These calculated values have been blurred a little, so none is exact

compound & system & method & remark & result \\
\hline
rutile SnO2 & -5 state of substitutional La on the Sn sublattice diffusing with a Sn vacancy & approximate r2SCAN & The guest and the vacancy have formal charges of one sign, so they may repel, and be kept together only by the definition & migration energy (along [0 0 1]) 3.51 eV \\
monoclinic HfO2 & nearest-neighbor pair of a La_Hf substitution and a Ca_Hf substitution & approximate HSE06 & the host may rearrange around Ca_Hf–La_Hf(0); the host may rearrange around Ca_Hf–La_Hf(-1) & thermodynamic 0/-1 level above the valence band 1.11 eV \\